Estimated by a model fitted to DFT

Calculations on P6_3/mmc PtSb (10-10) on Fm-3m ThP (100) with ML-r2SCAN+rVV10 yield an ideal work of separation (W_sep) of 1.3 J/m2.
With ML-r2SCAN+rVV10, we obtain for P6/mmm LaGa2 (10-12) on Im-3m Ta (110) an ideal work of separation (W_sep) of 2.9 J/m2.
With ML-r2SCAN+rVV10, we obtain for P3_121 IrGe4 (0001) on P6_3/mmc Ti (0001) an ideal work of separation (W_sep) of 4 J/m2.
Calculations on Fm-3m Li2Te(110) on Pnma Bi2S3(100) with ML-r2SCAN+rVV10 yield an ideal work of separation (W_sep) of 0.3 J/m2.
Calculations on I4_1/amd Sn (110) on I-42d CdSnAs2 (110) with ML-r2SCAN+rVV10 (remark: this method failed a lab check: work of separation) yield an ideal work of separation (W_sep) of 0.9 J/m2.
Calculations on Ru (0001)/VC (110) with ML-r2SCAN+rVV10 (remark: this method has passed no lab check, and failed one on pairs that react) yield a separation work of 5.3 J/m2.
Calculations on Fd-3m PrMg2 (110) on Imma BaAg2 (112) with ML-r2SCAN+rVV10 yield an ideal work of separation (W_sep) of 1.6 J/m2.
With ML-r2SCAN+rVV10, we obtain for P6_3/mmc C (0001) on R-3m CuGaO2 (01-12) (remark: this method failed a lab check: work of separation) an ideal work of separation (W_sep) of 0.4 J/m2.
With ML-r2SCAN+rVV10, we obtain for Pnma Bi2S3 (100) on Fm-3m K2PtCl6 (110) an ideal work of separation (W_sep) of 0.2 J/m2.
With ML-r2SCAN+rVV10, we obtain for I41md NbP(101) on P63/mmc Ti2GaN(10-10) an ideal work of separation (W_sep) of 2.3 J/m2.
With ML-r2SCAN+rVV10, we obtain for I4/mmm TiAl3 (001) on I4/mcm Ir3Si (101) an ideal work of separation (W_sep) of 4.9 J/m2.
With ML-r2SCAN+rVV10, we obtain for Pa-3 PdAs2 (100) on R-3m PtCoO2 (0001) an ideal work of separation (W_sep) of 4 J/m2.